The following values are all machine-learning estimates of the named functional's results, rather than calculations or measurements. Some random noise has been added.

The estimated HSE06 prediction for the interstitial detachment energy (cost of moving the added interstitial far from the cluster, all species neutral) of the Mn_i defect trapped by a vacancy whose nearest neighbours include three P in Ge is about 4.2 eV.
Our estimated HSE06 estimate of the Eb for neutral pair from neutral constituents (energy released on pairing) for the complex formed by S in an interstitial position and substitutional Fe in diamond-cubic Ge (Fd-3m, cubic) is 1.32 eV.
Density functional theory with estimated HSE06 puts the trap binding energy (last interstitial only, all species neutral, positive if trapped) for one boron atom in an interstitial position added to a vacancy with one Zn on neighbouring lattice sites in diamond-cubic germanium (Fd3̄m) at 4.86 eV.
For a system consisting of a vacancy decorated with three In and one P on adjacent substitutional sites in diamond-cubic Ge (Fd-3m), the estimated HSE06 total association energy (energy released when the vacancy and all dopants come together, all species neutral) is 4.4 eV.
